At the ML-r²SCAN level, orthorhombic ZWP (remark: without LO-TO splitting) shows a highest Γ-point phonon frequency of 1209 cm-1.

According to ML-r2SCAN+rVV10, Mn8Mg16H3 in Fm-3m (remark: without LO-TO splitting) has a highest Γ-point phonon frequency of 697 cm-1.

At the ML-PBEsol+U level, Hf16O31 in Amm2 (remark: without LO-TO splitting) shows a highest Γ-point phonon frequency of 779 cm-1.

According to ML-r²SCAN, BiTlP2S6 in P21 (remark: without LO-TO splitting) has a highest Γ-point phonon frequency of 631 cm-1.

According to ML-HSE, ZnSi2O5 in Cmcm (remark: without LO-TO splitting) has a highest Γ-point phonon frequency of 1120 cm-1.

At the ML-r²SCAN level, Ir6Zr7 in R-3m (remark: without LO-TO splitting) shows a highest Γ-point phonon frequency of 248 cm-1.

According to ML-r²SCAN, GaBa3N3HF in Cc (remark: without LO-TO splitting) has a highest Γ-point phonon frequency of 2430 cm-1.

According to ML-r²SCAN, Cd2Sn3O8 in C2/m (remark: without LO-TO splitting) has a highest Γ-point phonon frequency of 650 cm-1.

At the ML-r²SCAN level, CrBiOS2 in Pnma (remark: without LO-TO splitting) shows a highest Γ-point phonon frequency of 573 cm-1.

At the ML-r2SCAN+U+rVV10 level, Cu2GeO3 in Pmmn (remark: without LO-TO splitting) shows a highest Γ-point phonon frequency of 772 cm-1.

At the ML-r2SCANh level, V2AlSc2Sr2PO14 in P-1 (remark: without LO-TO splitting) shows a highest Γ-point phonon frequency of 1037 cm-1.

According to ML-r2SCAN+U, NiY2Nd2CaO8 in P1 (remark: without LO-TO splitting) has a highest Γ-point phonon frequency of 620 cm-1.

According to ML-r²SCAN, Ag2Al3KTe4S2 in R3m (remark: without LO-TO splitting) has a highest Γ-point phonon frequency of 466 cm-1.

According to ML-r2SCAN+rVV10, CuMg2BS4 in I-4 (remark: without LO-TO splitting) has a highest Γ-point phonon frequency of 578 cm-1.

According to ML-r²SCAN, AlCrHf in Imma (remark: without LO-TO splitting) has a highest Γ-point phonon frequency of 373 cm-1.

At the ML-r²SCAN level, HfZnInGa2F12 in P-1 (remark: without LO-TO splitting) shows a highest Γ-point phonon frequency of 602 cm-1.